CsAu (110) (Pm-3m) deposited on GaP (110) (F-43m); ML-r2SCAN+rVV10 with HSE06 band edges; valence offset (film less substrate) 0.01 eV